{"formula": "(301)-oriented Pd₄PbSb₁₂ surface", "sg": "Im3̄, no. 204", "xc": "ML-r2SCAN", "surface energy [J/m2]": 0.52}